Within ML-r2SCAN, intermetallic Rh2Au3Pt4 (C2/m) is found to have a predicted band gap of 0.00 eV. Within ML-r2SCAN, intermetallic Sr3Au (Pnma) is found to have a predicted band gap of 0.00 eV. Within ML-r2SCAN+U, Zr8VSi15O40 (P-1) is found to have a predicted band gap of 1.14 eV. Within ML-r2SCAN, SrInPPd14Pt4 (P4/nmm) is found to have a predicted band gap of 0.00 eV.